Ba2SiSe4 (P21/c) / ML-hybrid DFT (HSE06) / predicted band gap 3.27 eV
Zr4SnGeC2 (No. 187) / ML-DFT (r2SCAN) / bulk modulus 144 GPa
a-Sn–Ta–Se (16 at.% Sn, 12 at.% Ta and 72 at.% Se) / ML-r2SCAN with HSE06's shift (remark: a learned potential made the glass; this method failed a lab check) / predicted Tauc gap 1.28 eV
Re5SiNi (Cmcm), (010) surface / ML-DFT (r2SCAN) / surface energy 2.48 J/m²
KAg3Cr2Co2F12(001) (No. 115) / ML-DFT (r2SCAN) / ionization energy 4.04 eV
In2O3(0001) (No. 166) / ML-r2SCAN+rVV10 / ionization energy 8.13 eV
HfAu7Zn5 (No. 44) / ML-DFT (r2SCAN) / formation energy -0.27 eV per atom
Fe6Ge5(023) (No. 12) / an ML model of the study of adsorption in HSE06 (starting from r2SCAN+rVV10's structures) / adsorption energy of H by HSE06 -0.75 eV
a-ZrO2/AlAu interface / ML-DFT (r2SCAN) (remark: a learned potential made the glass) / unrelaxed work of separation 2.04 J/m²
Fe4SnSe4 (No. 205) / ML-r2SCAN0 / predicted band gap 2.14 eV
Ni2CoVO6 (No. 11) / ML-hybrid DFT (HSE06) / predicted band gap 2.31 eV
Ca3In2Sb4 (Pnnm), (110) surface, from the bulk band edges / ML-r2SCAN+rVV10 / ionization energy 3.91 eV
As2SO6(001)/CdTe(111)B / ML-r2SCAN+rVV10 with HSE06 band edges / valence offset (film less substrate) -3.03 eV
CaInPTe (No. 186), P monovacancy (V_P) / ML-hybrid DFT (HSE06) (remark: further charges may be stable) / transition level above valence band (+1/0) 0.69 eV
Nb(110) on KBr(001) (rock salt structure) / ML-r2SCAN+rVV10 with HSE06 band edges / electron barrier 1.35 eV
NbSe3(001) on a c-BN(110) substrate / ML-r2SCAN+rVV10 with HSE06 band edges (remark: this method failed a lab check) / electron barrier 3.15 eV
film of Tl(0001) on NbC(110) / ML-r2SCAN+rVV10 (remark: this method failed a lab check) / work of separation 1.88 J/m²
Cs2NaScCl6 (R-3m), (10-11) surface / ML-DFT (r2SCAN) / ionization energy 6.25 eV
amorphous Zr0.5Sc0.5O1.5N0.17 on GaN / ML-r2SCAN with hybrid band edges (remark: a learned potential made the glass; this method failed a lab check) / electron barrier 1.27 eV
K2Ca2AsP (No. 99), absolute temperature 300 K / ML-r2SCAN+rVV10 / isotopically pure lattice thermal conductivity 1.76 W/(m K)
TaC(100)–single-layer SnS2 interface / ML-r2SCAN+rVV10 / unrelaxed work of separation 1.32 J/m²
BaZn2F7 (No. 14) / ML-DFT (r2SCAN) / formation energy -2.82 eV per atom
amorphous lutetium yttrium oxide (Y/(Lu+Y) = 0.11) / ML-r2SCAN with HSE06's shift (remark: a learned potential made the glass; this method failed a lab check) / predicted Tauc gap 4.98 eV
SrAg6Ga2 (P-3m1) / ML-DFT (r2SCAN) / predicted band gap 0.00 eV
CrMnRh6 (No. 2) / ML-DFT (r2SCAN) / plasma frequency 3.60 eV
Ca2Ni6As(001) (No. 12) / ML-DFT (r2SCAN) / surface energy 1.25 J/m²
MnI2Cl8 (P42/n) / ML-r2SCAN+U / predicted band gap 1.20 eV
FeAs (Pnma), (001) surface / ML-DFT (r2SCAN) / surface energy 1.29 J/m²
Cu4PPd5 (P4/mmm) / ML-DFT (r2SCAN) / formation energy -0.20 eV per atom
Ga0.4375Al0.5625Sb/Al0.75In0.25As interface, strained to GaAs (001) / ML-HSE06 with spin–orbit coupling (remark: this method failed a lab check) / hole barrier from the first layer into the second 1.26 eV
film of Ni(111) on MgO(110) / ML-r2SCAN+rVV10 (remark: this method failed a lab check) / work of separation 2.10 J/m²
amorphous Si52Mg28B14Al6 oxide / ML-r2SCAN+rVV10 (remark: a learned potential made the glass) / formation energy -2.92 eV/atom